## monolayer SnO on Pd(100)
ML-r2SCAN+rVV10 results
unrelaxed work of separation W_sep: 2.5 J/m²

## GaS monolayer in contact with CoSi2 (110)
ML-r2SCAN+rVV10 results
unrelaxed work of separation W_sep: 0.4 J/m²

## a-Ga–Ge–Te–Se (26 at.% Ga, 14 at.% Ge, 44 at.% Te and 16 at.% Se)
ML-r2SCAN with HSE06's shift results
remark: a learned potential made the glass; this method failed a lab check
estimated band gap energy by the Tauc method: 0.9 eV

## BL PbAs2Se4
ML-r2SCAN+rVV10 results
remark: this method failed a lab check
work of separation: 0.32 J/m²

## Mg2NiGe3Ir [No. 6]
ML-r2SCAN meta-GGA results
modulus of rigidity (G): 49 GPa

## Ba3As6Si4O26 [P-62m]
ML-r2SCAN meta-GGA results
remark: without LO-TO splitting
ω_max(Γ): 1064 cm-1

## a-Zr0.8Ba0.2O1.8 deposited on 4H-SiC
ML-r2SCAN with hybrid band edges results
remark: a learned potential made the glass; this method failed a lab check
electron injection barrier: 0.4 eV

## amorphous niobium germanium oxide (Ge/(Nb+Ge) = 0.05)
ML-r2SCAN+rVV10 results
remark: a learned potential made the glass
per-atom formation energy: -2.8 eV per atom